Estimates, from a fitted model

For each compound: ML-estimated formation enthalpy [eV per atom]; ML-estimated hardness [GPa]; ML-estimated thermal conductivity [W m⁻¹ K⁻¹]
SnCo2Cr4Se9, -0.60 3.5 1.8
AlPMo (space group No. 63), -0.62 7.2 11
Hf2Y4Tb6S19, -2.2 3.7 1.0
B26H16, -0.03 6.8 12
TaS, -0.9 6.0 25
Au2PtSm4O11, -2.3 8 2.3
SnK2I6, -1.0 0.58 0.48
Sn0.51Pt0.49O2, -1.3 13 30
Br6N6, 0.23 0.54 2.0
CdHFO, -1.7 2.2 2.9
CeC, -0.47 6.7 11
Cl3KPd, -1.3 1.0 1.3
ReAg2F6, -1.8 1.3 0.8
Ir2MnSi, -0.54 7.8 17
Ta0.7395Nb0.1305B2, -0.65 27 60
Dy6V23, 0.03 3.4 7.8
Cs2SbF5, -2.7 1.0 0.68
Ni2B2S5 (space group P-1), -0.50 4.4 6.3
Pt3Eu, -0.76 3.5 14
Cu0.28Al1.72Se1.9, -0.8 3.2 2.0
Cd22Sm3, -0.21 2.0 26
RbNbN2, -0.9 5.5 5.6
Ta4O5, -2.3 18 5.7
SeWO6, -1.4 4.7 4.0